These calculated values have been blurred a little, so none is exact

approximate HSE06 gives P on the Se site paired with P on the Se site in bulk 2H-WSe2 (remark: P_Se–P_Se(-1) has its parts in two layers) a fixed-charge binding energy (q = -1) of -0.08 eV.

approximate HSE06 predicts that Y substituting for Hf and Sc occupying one Hf site on neighbouring sites in o-HfO2 (Pca21) (remark: the host may rearrange around Sc_Hf–Y_Hf(+1); a lower state of Sc_Hf–Y_Hf(+1) may be missing; the host may rearrange around Sc_Hf(+1)) has a defect-pair binding energy for Sc_Hf(+1) + Y_Hf(0) → Sc_Hf–Y_Hf(+1) of 0.51 eV.

approximate HSE06 predicts that mobile interstitial Ge with charge 0 in monoclinic ZrO2 has a migration barrier (within the (1 0 0) plane) of 2.8 eV.

approximate HSE06 gives Ag on Si's site next to interstitial H in silicon (remark: at or just beyond a band edge in HSE06) a transition level above valence band (-1/-2) of 1.1 eV.

approximate HSE06 predicts that an O atom occupying a C site next to a F interstitial in 4H-SiC has a defect-pair binding energy for O_C(+1) + F_i(-1) → O_C–F_i(0) of 1.96 eV.

approximate HSE06 predicts that gallium replacing an aluminum atom paired with a V_Al vacancy in theta-Al2O3 has a thermodynamic charge transition level (0/-1) from the valence band of 1.66 eV.

approximate r2SCAN gives Be_int carrying total charge +2 in Ge (diamond-cubic) a migration barrier (in all three dimensions) of 0.04 eV.

approximate HSE06 predicts that Be on Ga's site next to a vacancy of As in ZB GaAs (remark: v_As can rearrange into a lower defect) has a binding energy for all-neutral constituents of 1.46 eV.

approximate r2SCAN gives Sn_Ga + V_Ga complex [-2] in zinc-blende GaSb a rate-limiting migration barrier (in all three dimensions) of 1.72 eV.

approximate HSE06 predicts that the Be monovacancy adjacent to a vacant Be site in wurtzite BeO (remark: v_Be–v_Be(+1) can rearrange into a lower defect; the host may rearrange around v_Be–v_Be(+1); v_Be–v_Be can rearrange into a lower defect) has a E(+1/0) − E_VBM of 1.45 eV.

approximate HSE06 predicts that the Zn_Cu substitutional defect directly beside the Zn_Cu substitutional defect in cuprite (Cu2O) has a fixed-charge binding energy for Zn_Cu(0) + Zn_Cu(+1) → Zn_Cu–Zn_Cu(+1) of 0.45 eV.

approximate HSE06 predicts that interstitial sulfur diffusion in ZnO (P63mc) (wurtzite, charge 0) has a long-range migration barrier (in all three dimensions) of 0.99 eV.

approximate HSE06 predicts that the C_O substitutional defect immediately neighbouring Fe substituting for Ga in β-Ga2O3 (remark: the host may rearrange around C_O–Fe_Ga(+5); C_O–Fe_Ga(+5) may not be converged) has a transition level below conduction band (+5/+3) of 2.06 eV.

approximate HSE06 gives substitutional Sr on the Hf site next to N on the O sublattice in Hf0.5Zr0.5O2 in hafnia's polar orthorhombic form, with Hf and Zr in alternate (001) planes a transition level above valence band (0/-1) of 2.71 eV.

approximate HSE06 gives F on N's site next to Zn on Ga's site in wurtzite GaN an energy gain upon F_N(+2) + Zn_Ga(-1) → F_N–Zn_Ga(+1) of 1.38 eV.

approximate HSE06 predicts that P on Si's site in β-Si3N4 (remark: some electrons of P_Si(-3) may be the host's own) has a thermodynamic charge transition level (-1/-3) from the valence band of 5.45 eV.